{"compound": "BaGeTeO6", "space_group": "P312", "system": "P on O's site", "method": "ML-DD-RSH-CAM", "remark": "further charges may be stable", "ε(0/1-) − Ev [eV]": 5.25}
{"compound": "YPO₃", "space_group": "Pnma", "system": "P-on-O antisite (PO)", "method": "ML-HSE06", "remark": "further charges may be stable", "ε(0/1-) − Ev [eV]": 2.07}